Estimates, from a fitted model

Columns: ML-estimated atomic volume Ω [Å³/atom]; ML-estimated melting point [K]; ML-estimated room-temperature thermal conductivity [W/(m K)]; ML-estimated H_V [HV]
SrTi(AlO3)2 = 10.4, 1856, 3.79, 1335
Cs18Zn6In3Sb13 = 41, 874, 0.498, 147
BaTm2ZnS5 = 23, 1707, 1.15, 393
NaBi2As3O11 = 13.6, 1138, 1.58, 467
Na12Gd3DyCl24 = 25, 874, 1.06, 92
RbNaBr2 = 34, 901, 1.43, 13.0
Pr2CuSi2PtO10 = 12.9, 1702, 2.54, 841
RbCdPO4 = 15.1, 1312, 1.74, 315